Rough figures, taken from calculations and perturbed at random

{"formula": "monoclinic HfO₂", "case": "barium-calcium pair (Ba_Hf–Ca_Hf)", "xc": "approximate HSE06", "remark": "the host may rearrange around Ba_Hf–Ca_Hf(0); the host may rearrange around Ba_Hf(0); the host may rearrange around Ca_Hf(0)", "binding energy (Ba_Hf× + Ca_Hf× -> (Ba_Hf-Ca_Hf)×, positive if bound) [eV]": 1.82}